Neural-network predictions for real and hypothetical materials.

[ML-HSE06] orthorhombic Ge4TeO3 (010) surface in #31, from the bulk band edges: ionization potential (IP) = 4.78 eV
[ML-r²SCAN] monoclinic zinc scandium oxide (ZnSc2O4) in #12, (001) face, from the bulk band edges: ionization potential (IP) = 6.60 eV
[ML-r²SCAN] orthorhombic La2SiO4Po (001) surface in #57, from the bulk band edges: ionization potential (IP) = 4.00 eV
[ML-HSE06] Ba2Ca2Bi2O in I4/mmm, (210) surface, from the bulk band edges: ionization potential (IP) = 3.42 eV